LaRuZn2 in P21/m, #11
functional: ML-r2SCAN
elastic constant C44: 33.0 GPa

SrAg2GeTeS3 in P1, #1
functional: ML-r2SCAN
elastic constant C44: 17.4 GPa

Zr2IrGa8 in P4/mmm, #123
functional: ML-r2SCAN
elastic constant C44: 44.3 GPa

Nb3Mn4P4 in Immm, #71
functional: ML-r2SCAN
elastic constant C44: 97.1 GPa

WIr3 in Imm2
functional: ML-r2SCAN
elastic constant C44: 183.9 GPa

AgSc(SeO3)2 in Pnma, #62
functional: ML-r2SCAN
elastic constant C44: 23.5 GPa

Sr2CoP2 in P21/c, #14
functional: ML-r2SCAN+rVV10
elastic constant C44: 37.8 GPa

Fe3GePo2 in P63/mmc, #194
functional: ML-r2SCAN
elastic constant C44: 9.5 GPa

Ti6HfBi in Pm-3, #200
functional: ML-r2SCAN
elastic constant C44: 48.0 GPa

Ca3Si5 in P-62m, #189
functional: ML-r2SCAN
elastic constant C44: 42.0 GPa

Ca3Ir2In in P4/mmm, #123
functional: ML-r2SCAN
elastic constant C44: 40.7 GPa

CaY2MnS4 in P2/m, #10
functional: ML-r2SCAN
elastic constant C44: 54.1 GPa

WSeS in R3m
functional: ML-r2SCAN+rVV10
elastic constant C44: 15.9 GPa

Pd2ZnB2 in I4/mmm, #139
functional: ML-r2SCAN
elastic constant C44: 80.2 GPa

Mg6HoSc(BO3)6 in P-1, #2
functional: ML-r2SCAN
elastic constant C44: 64.1 GPa

V3O4Sn2 in Pmn21, #31
functional: ML-PBEsol+U
elastic constant C44: 36.4 GPa

Cr3ReIr4 in Pmm2, #25
functional: ML-r2SCAN
elastic constant C44: 164.0 GPa

Sr4Ca2ZnGa3Si4 in I4mm, #107
functional: ML-r2SCAN
elastic constant C44: 30.0 GPa

Cd4Zn3Al in I4/mmm, #139
functional: ML-r2SCAN
elastic constant C44: 14.9 GPa

NbRhAu4 in F-43m
functional: ML-r2SCAN
elastic constant C44: 59.2 GPa

Ba2Hf3S8 in C2/m
functional: ML-r2SCAN+rVV10
elastic constant C44: 28.5 GPa

CaMgV2O7 in P-1
functional: ML-r2SCAN
elastic constant C44: 40.8 GPa

Fe5Si3C in P-1
functional: ML-r2SCAN
elastic constant C44: 103.9 GPa

Cu2MnSnO4 in P2/m, #10
functional: ML-r2SCAN+U
elastic constant C44: 28.2 GPa